formula & space group & functional & shear modulus [GPa] \\
\hline
Zr$_2$Ru$_3$Sn & P$\bar{3}$m1 & ML-r2SCAN & 105 \\
Hf3TaV2Se3 & Pmmm & ML-r2SCAN & 62 \\
Sc$_3$SiPd$_2$C$_2$ & Cmcm & ML-r2SCAN & 69 \\
ScRh$_6$GeAs$_3$ & I$\bar{4}$2m & ML-r2SCAN & 62 \\